Machine-learning estimates, not calculations

Compound & Symmetry & System & Method & Remark & Result \\
\hline
rutile TiO2 & P42/mnm & F_O-Li_Ti pair & estimated HSE06 & - & binding energy (positive if they attract) (between neutral defects) 3.29 eV \\
4H-SiC & - & Al substituting for Si paired with a Pt_Si substitution & surrogate HSE06 & - & charge-neutral pair binding energy 0.73 eV \\
Cu2O & Pn-3m & nearest-neighbour configuration of the Co_i defect and In at a site normally held by Cu & ML-HSE06 & shallow levels aren't counted & transition level above valence band (+1/0) 1.33 eV \\
ZnO & - & Nb(Zn) diffusing via V(Zn), q = +1, wurtzite & ML-estimated HSE06 & - & energy barrier for diffusion (excluding formation) 1.79 eV \\
ceria (CeO2) & Fm-3m & single Zn atom replacing Ce directly beside a single Li atom replacing Ce & ML-predicted HSE06 & - & complex binding energy, Li_Ce(-3) + Zn_Ce(-2) → Li_Ce–Zn_Ce(-5) -0.29 eV \\
Hf0.5Zr0.5O2 in hafnia's polar orthorhombic form, with Hf and Zr in alternate (001) planes & - & Ti_Hf-Cu_i complex & estimated HSE06 & - & reaction energy gain for Ti_Hf(0) + Cu_i(+3) → Ti_Hf–Cu_i(+3) 0.56 eV \\
bulk hexagonal BN & - & Nb replacing a B atom next to Sn substituting for B & surrogate HSE06 & shallow levels aren't counted & distance of the 0/-1 level below the conduction band 1.91 eV \\
2H-tungsten(IV) selenide & P6$_3$/mmc & complex formed by Cl in an interstitial position and vanadium in an interstitial position & estimated hybrid DFT (HSE06) & - & E$_b$ for Cl$_{\mathrm{i}}$ (q = +1) + vanadium$_{\mathrm{i}}$ (q = +1) → (Cl$_{\mathrm{i}}$–vanadium$_{\mathrm{i}}$) (q = +2) (> 0 is attractive) 0.31 eV \\
α-Al2O3 & - & nearest-neighbor pair of a N_i interstitial and zinc at an aluminum site & ML-HSE06 & - & binding energy (positive if they attract) (Zn_Al(-1) + N_i(+2) → Zn_Al–N_i(+1)) 1.38 eV \\
monoclinic ZrO2 & - & C_Zr substitution paired with Cd on the Zr site & surrogate HSE06 & - & complex binding energy with E_F at the host's own trapped hole's level 0.81 eV \\
cubic Sc2O3 & Ia-3 & Sb substituting for Sc with one C atom in place of a host Sc atom as its nearest neighbour & ML-predicted HSE06 & - & energy lowering upon pairing, C_Sc(-3) + Sb_Sc(0) → C_Sc–Sb_Sc(-3) 1.55 eV \\
hexagonal GeO2 & - & La at a Ge site paired with a Ni_i interstitial & estimated HSE06 & shallow levels aren't counted & transition level above valence band (+1/0) 3.24 eV \\
wurtzite AlN & - & 1NN complex of As at a site normally held by N with a single Sc atom replacing Al & ML-estimated HSE06 & - & binding energy associated with As_N(+3) + Sc_Al(0) → As_N–Sc_Al(+3) 0.58 eV \\
monoclinic Ga2O3 & - & P_O-Li_i pair & estimated HSE06 & shallow levels aren't counted & ε(+2/0) − E_V 2.28 eV \\
rock-salt MgO & - & Hf on Mg's site next to In on Mg's site & ML-estimated HSE06 & - & pair binding energy (Hf_Mg(0) + In_Mg(0) + e⁻ → Hf_Mg–In_Mg(-1)) 0.69 eV \\
monoclinic HfO2 & P21/c & pair made of Sr substituting for Hf and a vanadium interstitial & estimated HSE06 & - & binding energy of the complex for (Sr_{Hf}–vanadium_{i}) (q = -2) formed from Sr_{Hf} (q = -2) + vanadium_{i} (q = 0) (energy cost of separating the pair) 0.4 eV \\
zinc-blende BAs & - & Be on B's site next to interstitial F & surrogate HSE06 & - & reaction energy gain for Be_B(-1) + F_i(-1) → Be_B–F_i(-2) -0.26 eV \\
quartz (SiO2) & P3221 & first-neighbour pair formed by substitutional K on the Si site and Zr substituting for Si & surrogate HSE06 & - & binding energy (positive if they attract) (between neutral defects) 1.05 eV \\
zinc-blende GaAs & F-43m & C on Ga's site next to interstitial Li & ML-predicted HSE06 & shallow levels aren't counted & thermodynamic charge transition level (+2/0) from the valence band 0.79 eV \\
hexagonal La2O3 & - & F on O's site next to Sr on La's site & ML-predicted HSE06 & - & binding energy evaluated at the conduction band's bottom 0.09 eV \\
CuAu-type InGaAs2 & - & Ca occupying one Ga site and one La atom in place of a host Ga atom side by side, an ordered alloy & ML-predicted HSE06 & shallow levels aren't counted & transition level above valence band (0/-1) 0.1 eV \\
LaAlO3 & R-3c & Fe on interstitial sites in charge state +3, rhombohedral & ML-estimated HSE06 & - & migration barrier 2.08 eV \\
C-type Y2O3 & - & Al at an Y site next to a C_i interstitial & ML-estimated HSE06 & shallow levels aren't counted & position of the +1/0 level above the VBM 3.08 eV \\
rhombohedral LiTaO3 & - & +3 state of La in interstitial configuration & ML-estimated r2SCAN & - & migration barrier 3.28 eV \\
germanium & - & Sn-on-Ge substitution and Te substituting for Ge on neighbouring sites & estimated HSE06 & - & E_B (neutral) 0.06 eV \\
SnO2 & P42/mnm & Cr_i, q = +1, rutile & ML-r2SCAN & - & energy barrier for diffusion (excluding formation) 0.4 eV \\
diamond & - & vacancy-assisted As on C sites (with V_C) with charge -2 & ML-r2SCAN & - & migration barrier 7.67 eV \\
zinc-blende ZnSe & F-43m & nearest-neighbour configuration of the Mg_Zn substitutional defect and Ga occupying one Zn site & estimated HSE06 & - & binding energy of the neutral pair 0.09 eV \\
bixbyite In2O3 & Ia-3 & first-neighbour pair formed by an extra F atom between lattice sites and one Ag atom in place of a host In atom & estimated HSE06 & - & binding energy (positive if they attract) (Ag_In(-1) + F_i(-1) → Ag_In–F_i(-2)) 0.07 eV \\
YF3 & Pnma & tin migration by the interstitial mechanism, orthorhombic, charge +4 & surrogate r2SCAN & - & migration barrier 2.08 eV \\
silicon & - & one Cu atom in an interstitial position in the first coordination shell of As on the Si sublattice & ML-estimated HSE06 & - & pair binding energy at total charge +1 0.04 eV \\
Au & Fm-3m & vacancy-mediated La diffusion, fcc, on Au's site, paired with a vacancy of Au & ML-estimated r2SCAN & - & migration energy 1.6 eV \\